README: all listed values are machine-learned estimates of what the stated method would give and should not be cited as calculations or measurements. Some random noise has been added.

We consider the Co-on-Ge substitution as a nearest neighbour of N at an interstitial site in GeO2 (P42/mnm), for which the ML-HSE06 complex binding energy (sum of the two neutral formation energies minus that of the neutral pair) is 2.07 eV.
The ML-HSE06 value of the neutral binding energy (referenced to the two isolated neutral defects, positive if pairing is favoured) for C on the O sublattice next to a single Be atom replacing Si in HfSiO4 is 3.7 eV.
ML-HSE06 pairing energy (isolated neutral defects minus neutral pair, positive if bound) for an empty Te lattice site in the first coordination shell of Zr occupying one Cd site in CdTe: about 0.6 eV.
For the binding energy of a pair of adjacent defects in GeO2 (P42/mnm) comprising the Fe interstitial and Sb on the O sublattice (remark: all defects neutral), ML-HSE06 yields 0.4 eV.
Q: What is the ML-HSE06 defect-pair binding energy (all species neutral, positive for attraction) for an extra Pt atom between lattice sites immediately neighbouring Br on the O sublattice in α-quartz SiO2? A: 1.8 eV.
